Ti3Ru3AsP2 (P-62c) by ML-r2SCAN => room-temperature resistivity 179 μΩ cm
CrIrGe (P-62m) by ML-PBEsol => room-temperature resistivity 124 μΩ cm
ZrNb2N3 (P63/mmc) by ML-PBEsol => room-temperature resistivity 39.3 μΩ cm
Mo4P4W15Au5 (I-4) by ML-PBEsol => room-temperature resistivity 75 μΩ cm
La3Ni7Ge (Pn-3m) by ML-PBEsol => room-temperature resistivity 86 μΩ cm
Y3Mo2N6 (I4/mmm) by ML-r2SCAN => room-temperature resistivity 59 μΩ cm
Ba4Bi3 (I-43d) by ML-r2SCAN => room-temperature resistivity 205 μΩ cm
CoPt2Te6 (C2/m) by ML-r2SCAN => room-temperature resistivity 41.0 μΩ cm
BaHfN2 (R-3m) by ML-r2SCAN => room-temperature resistivity 65 μΩ cm
Ba12Na2Mg4In9Pb (P4/nmm) by ML-PBEsol => room-temperature resistivity 108 μΩ cm
Mg3Zr9C2N10 (P-3m1) by ML-r2SCAN => room-temperature resistivity 22.8 μΩ cm
Sc3In2CoRu2 (Pbam) by ML-r2SCAN => room-temperature resistivity 37.7 μΩ cm
TaZr2C (C2/m) by ML-r2SCAN => room-temperature resistivity 54 μΩ cm
Ca3LaPd4 (C222_1) by ML-r2SCAN => room-temperature resistivity 18.6 μΩ cm
PdNi2Al9 (P6/mmm) by ML-r2SCAN => room-temperature resistivity 12.3 μΩ cm
La6Ru6P17 (I-43m) by ML-r2SCAN => room-temperature resistivity 194 μΩ cm
TmRu3C (Pm-3m) by ML-r2SCAN => room-temperature resistivity 11.9 μΩ cm
Zr3Al5 (Cmcm) by ML-r2SCAN => room-temperature resistivity 35.6 μΩ cm
LaPt2P2 (I4/mmm) by ML-r2SCAN => room-temperature resistivity 47 μΩ cm
Zr3NbGe4 (Pm-3m) by ML-r2SCAN => room-temperature resistivity 42.0 μΩ cm
titanium monosilicide (Cmcm) by ML-r2SCAN => room-temperature resistivity 17.9 μΩ cm
Na3NdAs (P4/nmm) by ML-r2SCAN => room-temperature resistivity 18.8 μΩ cm
HfCo3 (P6_3/mmc) by ML-r2SCAN => room-temperature resistivity 52 μΩ cm
YSc4Sb5 (Immm) by ML-PBEsol + spin-orbit coupling => room-temperature resistivity 20.9 μΩ cm
Y2Co3Ir (P4_332) by ML-PBEsol + spin-orbit coupling => room-temperature resistivity 84 μΩ cm
LuMg3Cd4Cu4 (C2) by ML-r2SCAN => room-temperature resistivity 11.6 μΩ cm
HfTi5N6 (C2/m) by ML-r2SCAN => room-temperature resistivity 21.9 μΩ cm
BaMn2CuZn2 (Cmmm) by ML-r2SCAN => room-temperature resistivity 64 μΩ cm
La12AlV2Zn8Ni11 (C2/m) by ML-r2SCAN => room-temperature resistivity 181 μΩ cm
Hf3C2Ni (P-3m1) by ML-PBEsol + spin-orbit coupling => room-temperature resistivity 38.8 μΩ cm
Ni6AgAl (P4/mmm) by ML-r2SCAN => room-temperature resistivity 7.4 μΩ cm
Ba3Si6Ni3Sn2 (Cmmm) by ML-PBEsol + spin-orbit coupling => room-temperature resistivity 42.7 μΩ cm